Surrogate-model predictions

film of LiCl(100) on CoCr₂O₄(100) by surrogate r2SCAN+rVV10 → work of separation 1.1 J/m^2